Estimates, from a fitted model

Columns: ML-estimated average atomic volume [Å³]; ML-estimated temperature of fusion [K]
H$_{3}$C$_{7}$Br$_{2}$N$_{3}$ClF$_{2}$: 14.50 462
Sn$_{2}$NiCaO$_{6}$: 11.93 2072
CaTe0.09Mo0.91O4: 13.03 1740
Mo$_{2}$ScRbO$_{6}$: 12.77 1662
orthorhombic SrCrH₂O₅ (Pbca): 12.03 859
HgK$_{2}$H$_{2}$Br$_{4}$O: 24.8 536
K2Rb2TeO5: 18.57 1190
BrSeFO$_{3}$: 17.87 329
GdOs2Si20: 16.62 1413
Sc(P2Ir3)2: 14.17 1882
La$_{3}$Br$_{3}$Rh: 31.6 1259
TiH$_{5}$Cl$_{3}$F$_{5}$: 14.43 320
RbAsP2S7: 25.3 723
VYB$_{4}$: 9.98 2542
BaCsF$_{3}$: 23.5 1282
Ga$_{3}$K$_{5}$F$_{14}$: 14.65 998
Ca2Ga4C: 19.53 1103
WKRbH$_{2}$O$_{5}$: 15.33 801
F5H5Hg10Mn: 16.31 491
OMg$_{2}$: 12.89 1699
Sb$_{4}$As$_{4}$H$_{12}$N$_{2}$O$_{19}$: 12.02 587
GdC$_{3}$O$_{9}$: 13.24 869
P21/c LiTeCN: 22.5 572
Ga2Zn2H8Te2Br2O7: 14.95 758